Surrogate-model predictions for possibly hypothetical materials (not simulated directly).

Calculations on hexagonal BN(0001) with an orthorhombic W₂C(111) overlayer, fit 2 with ML-r2SCAN+rVV10 (remark: this method failed a lab check) yield a work of separation of 0.7 J/m².

Calculations on Mn₃Fr₄F₁₀ [I4/mmm] with ML-HSE yield an electronic permittivity of 2.5.

With ML-HSE, we obtain for MnSi₆C₅N₂ [Cmc2₁] an energy of formation of -0.5 eV/atom.

With an ML model of a dielectric-dependent hybrid+SOC, we obtain for La0.5Bi0.5Lu0.5Y0.5O3/Ba0.5Pb0.5HfO3 on LaSc0.25In0.75O3(001) (remark: this method failed a lab check) a hole barrier from the first layer into the second of 0.4 eV.

Calculations on Zn₃YFrTeSe₄ [C2/m] with ML-r2SCAN+rVV10 yield a hole mass of 0.6 m_e.

Calculations on an Ir(100) contact to ML arsenene with ML-r2SCAN+rVV10 yield a unrelaxed work of separation of 2.5 J/m².

Calculations on amorphous Y0.8N0.2O1.7 on GaN with ML-r2SCAN with hybrid band edges (remark: a learned potential made the glass; this method failed a lab check) yield an electron barrier of 1.4 eV.

With ML-r²SCAN, we obtain for a dilute Ta solute in Nb [Im-3m] a heat of solution from its element of 0.0 eV.